Neural-network predictions for materials that may not exist:

ML-r2SCAN+rVV10 with HSE06 band edges gives interstitial H in ZrMo2O8 in C2/m (remark: further charges may be stable) a (0/+) CTL above the VBM of 3.49 eV. ML-r2SCAN with HSE06 band edges gives an O-site vacancy (V_O) in Ta(BO3)(TeO3) in P31c, no. 159 (remark: further charges may be stable) a (0/+) CTL above the VBM of 2.87 eV. ML-DD-RSH-CAM predicts that Co on Sr's site in Sr2GeSe4 in Ama2 (remark: further charges may be stable) has a (0/+) CTL above the VBM of 0.59 eV. ML-r2SCAN with HSE06 band edges gives a Si-on-Be antisite (Si_Be) in BeSiSb2 in I-42d, no. 122 (remark: further charges may be stable) a (0/+) CTL above the VBM of 0.89 eV. ML-r2SCAN with HSE06 band edges gives a Zn self-interstitial (Zn_i) in ZnSn3PO8 in P-1, no. 2 (remark: further charges may be stable) a (0/+) CTL above the VBM of 1.80 eV. ML-HSE predicts that Cl on O's site in Mg2Al2O5 in P-1 (remark: further charges may be stable) has a (0/+) CTL above the VBM of 6.18 eV. ML-HSE gives V on Zn's site in HgZn3Te4 in Pmn21 (remark: further charges may be stable) a (0/+) CTL above the VBM of 0.61 eV. ML-HSE predicts that interstitial Cs in Cs2SnSe3 in Imm2 (remark: further charges may be stable) has a (0/+) CTL above the VBM of 2.02 eV. ML-HSE predicts that a Hf substitutional on Sc (Hf_Sc) in scandium tantalate (ScTaO4) in P2/c, no. 13 (remark: further charges may be stable) has a (0/+) CTL above the VBM of 5.25 eV. ML-HSE predicts that interstitial H in Ba2Sn3O8 in C2/m (remark: further charges may be stable) has a (0/+) CTL above the VBM of 3.78 eV. ML-HSE predicts that a Cl substitutional on O (Cl_O) in YSbO4 in C2, no. 5 (remark: further charges may be stable) has a (0/+) CTL above the VBM of 3.83 eV. ML-DD-RSH-CAM gives Nb on Ti's site in Cu2TiSe3 in C2/m (remark: further charges may be stable) a (0/+) CTL above the VBM of 0.40 eV. ML-DD-RSH-CAM predicts that an I-site vacancy (V_I) in Mg2BrI3 in R-3m, no. 166 (remark: further charges may be stable) has a (0/+) CTL above the VBM of 3.94 eV. ML-r2SCAN with HSE06 band edges predicts that Cr on Pd's site in Ca2PdO4 in Pbam (remark: further charges may be stable) has a (0/+) CTL above the VBM of 0.87 eV. ML-r2SCAN+rVV10 with HSE06 band edges gives a Sc self-interstitial (Sc_i) in ScSb3S6 in R-3m, no. 166 (remark: further charges may be stable) a (0/+) CTL above the VBM of 1.56 eV. ML-HSE gives a La substitutional on Sr (La_Sr) in Sr2CdBiSb in Cmc21, no. 36 (remark: further charges may be stable) a (0/+) CTL above the VBM of 0.65 eV.